The ML-estimated specific resistance of V2BC takes the value 44.5 microhm-centimetres.